IrO₂(110) [P4₂/mnm] with a RhTe(101̄0) [P6₃/mmc] overlayer / ML-r²SCAN+rVV10 (remark: this method failed a lab check) / work of separation: 1.32 J/m²